Q: What does ML-r²SCAN+rVV10 with HSE06 band edges give for single-layer Bi2Te3 contacted by Rh (111) (remark: this method failed a lab check)?
A: The n-type Schottky barrier height is -0.6 eV.

Q: What does ML-r²SCAN+rVV10 with HSE06 band edges give for single-layer PbI2 contacted by Os (0001) (remark: this method failed a lab check)?
A: The n-type Schottky barrier height is 0.2 eV.

Q: What does ML-r²SCAN+rVV10 with HSE06 band edges give for single-layer GaTe contacted by Pb (100) (remark: this method failed a lab check)?
A: The n-type Schottky barrier height is 0.5 eV.

Q: What does ML-r²SCAN+rVV10 with HSE06 band edges give for single-layer phosphorene contacted by Mo (110) (remark: this method failed a lab check)?
A: The n-type Schottky barrier height is 0.6 eV.

Q: What does ML-r²SCAN+rVV10 with HSE06 band edges give for single-layer InSe contacted by IrTe2 (remark: this method failed a lab check)?
A: The n-type Schottky barrier height is 0.8 eV.

Task: estimate the ML-r²SCAN+rVV10 with HSE06 band edges result for single-layer arsenene contacted by Au (110) (remark: this method failed a lab check).
Answer: n-type Schottky barrier height 0.6 eV

Q: What does ML-r²SCAN+rVV10 with HSE06 band edges give for single-layer GaS contacted by Tl (0001) (remark: this method failed a lab check)?
A: The n-type Schottky barrier height is 0.3 eV.

Q: What does ML-r²SCAN+rVV10 with HSE06 band edges give for monolayer PdSe2 on Y(10-10) (remark: this method failed a lab check)?
A: The n-type Schottky barrier height is 1.2 eV.

Q: What does ML-r²SCAN+rVV10 with HSE06 band edges give for single-layer GeSe contacted by Ir (111) (remark: this method failed a lab check)?
A: The n-type Schottky barrier height is 0.9 eV.

Q: What does ML-r²SCAN+rVV10 with HSE06 band edges give for monolayer MoSSe (S side down) on TiTe2 (remark: this method failed a lab check)?
A: The n-type Schottky barrier height is 0.6 eV.

Q: What does ML-r²SCAN+rVV10 with HSE06 band edges give for monolayer InSe on Zn(0001) (remark: this method failed a lab check)?
A: The n-type Schottky barrier height is 0.2 eV.

Task: estimate the ML-r²SCAN+rVV10 with HSE06 band edges result for monolayer WS2 on NiSi2(111) (remark: this method failed a lab check).
Answer: n-type Schottky barrier height 0.7 eV